# Output of a DFT surrogate for known or invented materials (not calculations)

Task: estimate the ML-r²SCAN+rVV10 result for MgPd3Sn6 (space group R3).
Answer: largest intraband plasma frequency 3.92 eV

Task: estimate the ML-r2SCAN result for monoclinic Y3F2S (space group Cm).
Answer: largest intraband plasma frequency 2.09 eV

Task: estimate the ML-r2SCAN result for tetragonal Cu5ZnGa2 (space group P4/mmm).
Answer: largest intraband plasma frequency 8.70 eV

Task: estimate the ML-r²SCAN+rVV10 result for Sr3Ca2YTe6 (space group C2/m).
Answer: largest intraband plasma frequency 2.68 eV

Task: estimate the ML-r2SCAN result for tetragonal Ti4MnCo5 (space group P4/mmm).
Answer: largest intraband plasma frequency 3.78 eV

Q: What does ML-r2SCAN give for tetragonal Pt2AgZn2 (space group P4/mbm)?
A: The largest intraband plasma frequency is 6.77 eV.

Task: estimate the ML-r2SCAN result for hexagonal Ru6PdP4 (space group P-6m2).
Answer: largest intraband plasma frequency 3.55 eV

Task: estimate the ML-r²SCAN+rVV10 result for Lu8Rh2Ni (space group C2/m).
Answer: largest intraband plasma frequency 2.58 eV

Task: estimate the ML-r2SCAN result for orthorhombic Zn2Ni (space group Cmcm).
Answer: largest intraband plasma frequency 6.96 eV

Q: What does ML-r2SCAN give for tetragonal MnZn8Cu2Pd (space group I-4m2)?
A: The largest intraband plasma frequency is 5.72 eV.

Task: estimate the ML-r2SCAN result for monoclinic PIn8 (space group C2/m).
Answer: largest intraband plasma frequency 6.33 eV

Task: estimate the ML-r2SCAN result for Mg3RhFe (space group Cmcm).
Answer: largest intraband plasma frequency 3.69 eV

Q: What does ML-r2SCAN give for orthorhombic YNi3Zn (space group Imma)?
A: The largest intraband plasma frequency is 3.60 eV.

Q: What does ML-r2SCAN give for monoclinic Zr6AlBP2 (space group Cm)?
A: The largest intraband plasma frequency is 3.48 eV.

Task: estimate the ML-r2SCAN result for tetragonal TaMoSi2 (space group I4_1md).
Answer: largest intraband plasma frequency 3.90 eV

Q: What does ML-r2SCAN give for tetragonal ThTa4Al8 (space group I4/mmm)?
A: The largest intraband plasma frequency is 3.61 eV.

Task: estimate the ML-r2SCAN result for LaPt2As9 (space group I41/amd).
Answer: largest intraband plasma frequency 3.09 eV

Task: estimate the ML-r2SCAN result for tetragonal CeNi2SbP (space group P4/nmm).
Answer: largest intraband plasma frequency 2.92 eV

Q: What does ML-r2SCAN give for monoclinic Ni2IrFe2Zn2 (space group C2/m)?
A: The largest intraband plasma frequency is 4.93 eV.

Q: What does ML-r2SCAN give for CaYPdPt (space group Amm2)?
A: The largest intraband plasma frequency is 4.59 eV.

Q: What does ML-r2SCAN give for tetragonal Pd5SnSi (space group P4/mmm)?
A: The largest intraband plasma frequency is 3.86 eV.

Task: estimate the ML-r²SCAN+rVV10 result for monoclinic Sr2GaSnN (space group P2_1/m).
Answer: largest intraband plasma frequency 0.79 eV

Task: estimate the ML-r2SCAN result for orthorhombic ScPt3Sn2 (space group Cmmm).
Answer: largest intraband plasma frequency 5.17 eV

Q: What does ML-r2SCAN give for tetragonal MgRhGe (space group P4/nmm)?
A: The largest intraband plasma frequency is 4.88 eV.